| formula | symmetry | case | method | result |
|---|---|---|---|---|
| Mn2SnGeMo2O9 | R-3, No. 148 | - | ML-r²SCAN | magnetization 0.002 T |
| Fe4H4CdCl2N6 | C2/c, No. 15 | - | ML-r2SCAN+rVV10 | gap to the next-higher conduction band 0.05 eV |
| V3Rh4Ge | P4/mmm, No. 123 | - | ML-r²SCAN | real part ε1 of the complex permittivity for 633 nm light 3.3 |
| Cs2HgGeTe4 | C2, No. 5 | - | ML-r²SCAN | Eg (r2SCAN, no SOC) 1.00 eV |
| Y2Pt2In3 | C2/m, No. 12 | - | ML-r²SCAN | density ρ 9.8 g/cm3 |
| NiSiO(PO4)2 | Pnma, No. 62 | - | ML-r2SCAN+U | largest on-site spin moment (sphere-integrated) 1.33 Bohr magnetons |
| SrAgAl4 | Pmma, No. 51 | - | ML-r²SCAN | cohesive energy per atom 3.34 eV/atom |
| Sr2MgPt4Ge3 | P-4m2, No. 115 | - | ML-r²SCAN | lateral contraction ratio ν 0.401 |
| InGeO3 | P-31m, No. 162 | 300 K | ML-r2SCAN+rVV10 | κph with boundary scattering for 100 nm grains 8.2 W/m·K |
| Ba2ZnSbP | Cmc21 | - | ML-r2SCAN with spin–orbit coupling | spin splitting of the conduction band 2.7 meV |
| junction between Ga0.75In0.25P and ZnSe on GaAs(110) | - | - | ML-HSE06 with spin–orbit coupling | predicted bandgap of the first layer 1.91 eV |
| CoSeBr | Pmmn | - | ML-r2SCAN with spin–orbit coupling | valence-band spin-splitting strength αv 0.0000 eV Å |